formula	method	valence offset (film less substrate) [eV]
Cmcm TlI(001) on P21/c HfO2(10-1)	ML-r2SCAN+rVV10 with HSE06 band edges	1.78